Task: estimate the ML-HSE06 result for H_i in C12H15ClO3 [#4] (remark: further charges may be stable).
Answer: (0/+) charge transition level above the VBM 2.30 eV

Q: What does ML-HSE06 give for Zr_Y in Ca1 Cu1 Se2 Te1 Y1 [#63] (remark: further charges may be stable)?
A: The (0/+) charge transition level above the VBM is 0.97 eV.

Q: What does ML-DD-RSH-CAM give for Bi vacancy in C7H10Y3FNO12Bi3 [P-1] (remark: further charges may be stable)?
A: The (0/+) charge transition level above the VBM is 2.39 eV.

Q: What does ML-r²SCAN with HSE06 band edges give for As_Si in Cr1 Si2 [#180] (remark: further charges may be stable)?
A: The (0/+) charge transition level above the VBM is 1.01 eV.

Task: estimate the ML-HSE06 result for H_i in Bi1 O11 Sr2 V3 [#2] (remark: further charges may be stable).
Answer: (0/+) charge transition level above the VBM 2.50 eV

Q: What does ML-HSE06 give for Ti_Ta in Ba1 F7 Ta1 [#205] (remark: further charges may be stable)?
A: The (0/+) charge transition level above the VBM is 1.15 eV.

Task: estimate the ML-HSE06 result for H_i in La1 O4 V1 [#88] (remark: further charges may be stable).
Answer: (0/+) charge transition level above the VBM 2.95 eV

Q: What does ML-DD-RSH-CAM give for interstitial H in RbRaAs [Pnma] (remark: further charges may be stable)?
A: The (0/+) charge transition level above the VBM is 1.05 eV.

Q: What does ML-HSE06 give for Se_Ga in Cs1 Ga1 Se3 Sr1 [#63] (remark: further charges may be stable)?
A: The (0/+) charge transition level above the VBM is 0.71 eV.

Task: estimate the ML-r²SCAN with HSE06 band edges result for Si_i in Al2 Se1 Si1 [#122] (remark: further charges may be stable).
Answer: (0/+) charge transition level above the VBM 1.11 eV

Q: What does ML-HSE06 give for a substitutional vanadium impurity at the Be site in Be3 Hg1 S4 [#31] (remark: further charges may be stable)?
A: The (0/+) charge transition level above the VBM is 1.91 eV.

Task: estimate the ML-HSE06 result for Ti on Al's site in Al2O3 [Cc] (remark: further charges may be stable).
Answer: (0/+) charge transition level above the VBM 3.88 eV

Task: estimate the ML-DD-RSH-CAM result for K_Ba in Ba1 O9 Te1 W2 [#4] (remark: further charges may be stable).
Answer: (0/+) charge transition level above the VBM 1.24 eV

Q: What does ML-r²SCAN with HSE06 band edges give for Si_Ga in Ga2 O7 Pb1 Y2 [#4] (remark: further charges may be stable)?
A: The (0/+) charge transition level above the VBM is 3.99 eV.

Q: What does ML-r²SCAN+rVV10 with HSE06 band edges give for O on F's site in C8H4F3N [P21/c] (remark: further charges may be stable)?
A: The (0/+) charge transition level above the VBM is 0.22 eV.

Q: What does ML-r²SCAN+rVV10 with HSE06 band edges give for H_i in As4 Cd1 Mg1 Sn2 [#82] (remark: further charges may be stable)?
A: The (0/+) charge transition level above the VBM is 0.80 eV.

Q: What does ML-HSE06 give for interstitial H in La3Mo4O16F [P-1] (remark: further charges may be stable)?
A: The (0/+) charge transition level above the VBM is 3.88 eV.

Q: What does ML-r²SCAN with HSE06 band edges give for F_O in In1 O4 Sb1 [#14] (remark: further charges may be stable)?
A: The (0/+) charge transition level above the VBM is 2.70 eV.

Task: estimate the ML-r²SCAN+rVV10 with HSE06 band edges result for interstitial H in Sn(IO3)4 [P-1] (remark: further charges may be stable).
Answer: (0/+) charge transition level above the VBM 2.83 eV

Q: What does ML-HSE06 give for O_As in As4 Cd1 Ge2 Mg1 [#82] (remark: further charges may be stable)?
A: The (0/+) charge transition level above the VBM is 0.33 eV.

Task: estimate the ML-DD-RSH-CAM result for F_i in F6 Li1 Sb1 [#148] (remark: further charges may be stable).
Answer: (0/+) charge transition level above the VBM 3.93 eV

Task: estimate the ML-HSE06 result for H_i in C1 Cu1 N1 S1 [#160] (remark: further charges may be stable).
Answer: (0/+) charge transition level above the VBM 0.31 eV

Task: estimate the ML-HSE06 result for N_O in O4 Sn1 Sr2 [#139] (remark: further charges may be stable).
Answer: (0/+) charge transition level above the VBM 1.47 eV

Q: What does ML-r²SCAN with HSE06 band edges give for F_S in Li6 S13 Si6 [#6] (remark: further charges may be stable)?
A: The (0/+) charge transition level above the VBM is 1.89 eV.

Q: What does ML-r²SCAN with HSE06 band edges give for N_O in Cs2 Cu2 O19 Si8 [#11] (remark: further charges may be stable)?
A: The (0/+) charge transition level above the VBM is 0.16 eV.

Task: estimate the ML-r²SCAN with HSE06 band edges result for Tb on Ag's site in AgAlSe2 [I-42d] (remark: further charges may be stable; 4f levels left out).
Answer: (0/+) charge transition level above the VBM 2.07 eV

Task: estimate the ML-r²SCAN with HSE06 band edges result for As_Se in B2 Ba1 Se6 [#64] (remark: further charges may be stable).
Answer: (0/+) charge transition level above the VBM 0.76 eV

Q: What does ML-HSE06 give for H_i in Br1 Cu1 Hg1 Se1 [#51] (remark: further charges may be stable)?
A: The (0/+) charge transition level above the VBM is 0.54 eV.

Q: What does ML-r²SCAN with HSE06 band edges give for La_Ca in Ca3 O1 Sn1 [#221] (remark: further charges may be stable)?
A: The (0/+) charge transition level above the VBM is 0.29 eV.

Task: estimate the ML-DD-RSH-CAM result for a substitutional vanadium impurity at the Ca site in Au2 Ca1 O4 [#88] (remark: further charges may be stable).
Answer: (0/+) charge transition level above the VBM 2.05 eV

Q: What does ML-HSE06 give for Li_Sr in O4 Sr1 W1 [#88] (remark: further charges may be stable)?
A: The (0/+) charge transition level above the VBM is 0.54 eV.

Task: estimate the ML-DD-RSH-CAM result for Cl_O in Ba4 O19 Sb6 [#197] (remark: further charges may be stable).
Answer: (0/+) charge transition level above the VBM 4.24 eV